BaH2O7Ta2 (No. 139)
functional: ML-r2SCAN
Debye temperature of the mean phonon frequency: 1027 K

AgBr6Na5 (No. 12)
functional: ML-r²SCAN+rVV10
magnetic moment: 0.000 μB/atom

Cu2GaRhSc4 (No. 166)
functional: ML-r2SCAN
interband ε2 (5 eV): 10.5

Rb2Pd3Se4 (Fddd), Sb on Se's site, in the growth that favours it most
functional: ML-r²SCAN+rVV10 with HSE06 band edges
remark: further charges may be stable
formation energy with Fermi level at valence band top (charge +1): 1.01 eV